Estimates, from a fitted model

# ML-estimated average atomic volume [Å³ per atom]
Co3B7S13(SH): 15.39
Mg12 Ni8 Si3 Tb4: 18.10
Br6 Cs2 Li1 Tl1: 35.0
Rh6Cl3O7F: 13.44
B6 Cl2 H4 N2 Ni1: 11.95
As6 Ba1 O18 Rb4: 16.88
ZrMnSi (P-62m): 15.75
RbMn₆As₃.₅V₃.₅O₂₄: 13.08
YGe3: 19.80
Ga1 Gd5 Li2 O10: 12.96
Cl15 K3 Zn1 Zr6: 25.6
ZnP8H7SO2: 15.69
C2 I9 La5 (P1̄, no. 2): 37.0
TiVH₉C₂N₂O₅ (P2₁/c, no. 14): 8.85
LaBe2Re2: 16.55
Cl22 Co1 K8 Zr3: 27.2
Hf11In6B4: 18.68
Br2 Cd3 Te2: 31.4
K2ZrSe3: 30.5
F6 Ge1 Mn1: 13.23
Br3 Cs1 O9 Pt1: 17.27
Sr3Nb4O12F2: 13.73
Mo2 Nd1 Ni1 O8 (Pbca, no. 61): 14.25
Ga2Hg2S3I4 (P21/c): 31.8
Rb0.3Na0.7PdZr2F11: 15.22
Cl2 K2 N2 O6 Pb1: 17.81
Er7C2I12Pt0.9Zn0.1: 33.2
Ir1 N1 Ta3: 14.24
K2SiBr6: 31.2
Tl₈Sb₂₁As₁₉Pb₃.₈₅Bi₀.₁₅S₆₈: 24.7
K1 O12 P4 Tb1: 13.49
Cl3 Ga1 H5 N1 O5 (P2₁/c, no. 14): 13.69